Machine-learning estimates, not calculations

1. orthorhombic Ag₂BaSnS₄(001)/orthorhombic RuSb₂(010): estimated r²SCAN+rVV10 work of separation W_sep 0.6 J/m^2
2. hexagonal Ru(101̄1)/rhombohedral ScAlCO(101̄1): estimated r²SCAN+rVV10 (remark: this method failed a lab check: work of separation) work of separation W_sep 2.8 J/m^2
3. rock-salt TbTe(100)/hexagonal V₂AlC(101̄0): estimated r²SCAN+rVV10 work of separation W_sep 1.3 J/m^2
4. tetragonal PdHg(111)/hexagonal Co(0001): estimated r²SCAN+rVV10 work of separation W_sep 2.8 J/m^2